Predictions of a model fitted to DFT for known or invented materials.

interface of β-Al1.5In0.25Ga0.25O3 with β-AlIn0.5Ga0.5O3 grown on β-Ga2O3(−201); an ML model of a dielectric-dependent hybrid+SOC (remark: this method failed a lab check); valence-band edge of β-Al1.5In0.25Ga0.25O3 above that of β-AlIn0.5Ga0.5O3: -0.4 eV
interface of Sr0.5Ca0.5TiO3 with PbTi0.75Ge0.25O3 grown on SrTiO3(001); an ML model of a dielectric-dependent hybrid+SOC (remark: this method failed a lab check); valence-band edge of Sr0.5Ca0.5TiO3 above that of PbTi0.75Ge0.25O3: -1.1 eV
interface of β-Al0.5In0.5GaO3 with β-Al0.25In0.25Ga1.5O3 grown on β-Al0.75Ga1.25O3(−201); an ML model of a dielectric-dependent hybrid+SOC (remark: this method failed a lab check); valence-band edge of β-Al0.5In0.5GaO3 above that of β-Al0.25In0.25Ga1.5O3: 0.3 eV
interface of Ca0.5Pb0.5TiO3 with BiAlO3 grown on Ba0.5Ca0.5Hf0.75Ge0.25O3(001); an ML model of a dielectric-dependent hybrid+SOC (remark: this method failed a lab check); valence-band edge of Ca0.5Pb0.5TiO3 above that of BiAlO3: 0.6 eV
AgTaO3/CaHfO3 on GdScO3(001); an ML model of a dielectric-dependent hybrid+SOC (remark: this method failed a lab check); valence-band edge of AgTaO3 above that of CaHfO3: 1.0 eV
interface of Sr0.5Pb0.5SnO3 with LaScO3 grown on BiScO3(001); an ML model of a dielectric-dependent hybrid+SOC (remark: this method failed a lab check); valence-band edge of Sr0.5Pb0.5SnO3 above that of LaScO3: 0.5 eV
interface of SrHfO3 with K0.5Na0.5TaO3 grown on KNbO3(001); an ML model of a dielectric-dependent hybrid+SOC (remark: this method failed a lab check); valence-band edge of SrHfO3 above that of K0.5Na0.5TaO3: -0.2 eV
KTaO3/BiAlO3 on SrSnO3(001); an ML model of a dielectric-dependent hybrid+SOC (remark: this method failed a lab check); valence-band edge of KTaO3 above that of BiAlO3: -0.5 eV
interface of LaAl0.5In0.5O3 with Ba0.5Pb0.5TiO3 grown on SrTiO3(001); an ML model of a dielectric-dependent hybrid+SOC (remark: this method failed a lab check); valence-band edge of LaAl0.5In0.5O3 above that of Ba0.5Pb0.5TiO3: -1.1 eV
interface of YScO3 with K0.5Ag0.5NbO3 grown on BaHf0.25Ti0.75O3(001); an ML model of a dielectric-dependent hybrid+SOC (remark: this method failed a lab check); valence-band edge of YScO3 above that of K0.5Ag0.5NbO3: -0.4 eV
Sr0.5Pb0.5HfO3/AgNbO3 on KTaO3(001); an ML model of a dielectric-dependent hybrid+SOC (remark: this method failed a lab check); valence-band edge of Sr0.5Pb0.5HfO3 above that of AgNbO3: 0.1 eV
β-Al1.25In0.5Ga0.25O3/β-AlIn0.5Ga0.5O3 on β-Ga2O3(010); an ML model of a dielectric-dependent hybrid+SOC (remark: this method failed a lab check); valence-band edge of β-Al1.25In0.5Ga0.25O3 above that of β-AlIn0.5Ga0.5O3: -0.1 eV
β-Al0.5In0.5GaO3/β-Al0.25In0.25Ga1.5O3 on β-Al0.5Ga1.5O3(001); an ML model of a dielectric-dependent hybrid+SOC (remark: this method failed a lab check); valence-band edge of β-Al0.5In0.5GaO3 above that of β-Al0.25In0.25Ga1.5O3: 0.2 eV
interface of β-(Al0.625Ga0.375)2O3 with β-Al0.75In0.25GaO3 grown on β-Al0.5Ga1.5O3(−201); an ML model of a dielectric-dependent hybrid+SOC (remark: this method failed a lab check); valence-band edge of β-Al1.25Ga0.75O3 above that of β-Al0.75In0.25GaO3: -0.4 eV
interface of Sr0.5Ca0.5TiO3 with AgTa0.5Sb0.5O3 grown on CaSnO3(001); an ML model of a dielectric-dependent hybrid+SOC (remark: this method failed a lab check); valence-band edge of Sr0.5Ca0.5TiO3 above that of AgTa0.5Sb0.5O3: -0.1 eV
interface of AgTaO3 with Ba0.5Sr0.5Zr0.25Ti0.75O3 grown on NaTaO3(001); an ML model of a dielectric-dependent hybrid+SOC (remark: this method failed a lab check); valence-band edge of AgTaO3 above that of Ba0.5Sr0.5Zr0.25Ti0.75O3: 0.6 eV
β-AlIn0.5Ga0.5O3/β-Al1.5In0.5O3 on β-Al0.75Ga1.25O3(001); an ML model of a dielectric-dependent hybrid+SOC (remark: this method failed a lab check); valence-band edge of β-AlIn0.5Ga0.5O3 above that of β-Al1.5In0.5O3: 0.3 eV
interface of PbSn0.25Ti0.75O3 with BiGaO3 grown on NdGaO3(001); an ML model of a dielectric-dependent hybrid+SOC (remark: this method failed a lab check); valence-band edge of PbSn0.25Ti0.75O3 above that of BiGaO3: 0.1 eV
interface of β-(Al0.375Ga0.625)2O3 with β-(Al0.75Ga0.25)2O3 grown on β-Ga2O3(001); an ML model of a dielectric-dependent hybrid+SOC (remark: this method failed a lab check); valence-band edge of β-Al0.75Ga1.25O3 above that of β-Al1.5Ga0.5O3: 0.2 eV
interface of β-Al1.25In0.25Ga0.5O3 with β-Al1.5In0.25Ga0.25O3 grown on β-Ga2O3(001); an ML model of a dielectric-dependent hybrid+SOC (remark: this method failed a lab check); valence-band edge of β-Al1.25In0.25Ga0.5O3 above that of β-Al1.5In0.25Ga0.25O3: 0.1 eV
interface of β-(In0.25Ga0.75)2O3 with β-(Al0.25Ga0.75)2O3 grown on β-Ga2O3(010); an ML model of a dielectric-dependent hybrid+SOC (remark: this method failed a lab check); valence-band edge of β-In0.5Ga1.5O3 above that of β-Al0.5Ga1.5O3: 0.0 eV
interface of PbSnO3 with Ba0.5Pb0.5Hf0.25Sn0.75O3 grown on NaNbO3(001); an ML model of a dielectric-dependent hybrid+SOC (remark: this method failed a lab check); valence-band edge of PbSnO3 above that of Ba0.5Pb0.5Hf0.25Sn0.75O3: 0.3 eV
interface of SrTiO3 with YSc0.25In0.75O3 grown on Ba0.5Pb0.5ZrO3(001); an ML model of a dielectric-dependent hybrid+SOC (remark: this method failed a lab check); valence-band edge of SrTiO3 above that of YSc0.25In0.75O3: 0.5 eV
β-Al1.5Ga0.5O3/β-Al0.5In0.25Ga1.25O3 on β-Al1.25In0.5Ga0.25O3(−201); an ML model of a dielectric-dependent hybrid+SOC (remark: this method failed a lab check); valence-band edge of β-Al1.5Ga0.5O3 above that of β-Al0.5In0.25Ga1.25O3: -0.5 eV